Predictions of a model fitted to DFT for possibly hypothetical materials (not simulated directly).

Q: What does ML-r²SCAN+U and HSE06 give for Mg3Ni3O8Pd (R-3m, No. 166)?
A: The sub-gap reflectivity R is 0.121.

Q: What does ML-r2SCAN give for C9Hf3Nb4Ta2 (C2/m, No. 12)?
A: The lowest plasmon excitation energy is 22.6 eV.

Q: What does ML-r²SCAN+rVV10 give for Ra2OS (R-3m)?
A: The estimated lowest direct bandgap is 2.48 eV.

Q: What does ML-r²SCAN+rVV10 and r²SCAN give for ordered GeTe0.25S0.75 (Pm, No. 6)?
A: The highest longitudinal piezoelectric charge constant d is 32.2 pC/N.

Task: estimate the ML-r2SCAN result for HInO4Te (P-1, No. 2).
Answer: m*_DOS (electrons) 2.30 m₀

Task: estimate the ML-r2SCAN result for Ba2ScPt4Ga3 (P-4m2).
Answer: daylight transmission at 10 nm thickness 38.1 %

Task: estimate the ML-r²SCAN+rVV10 result for R-3m MgB9N(0001) on Fm-3m AgBr(111).
Answer: minimum distance across the interface d_min 2.18 Å

Q: What does ML-r2SCAN give for MgNiGa3Ge (I4mm)?
A: The ε2^inter(2 eV) is 36.3.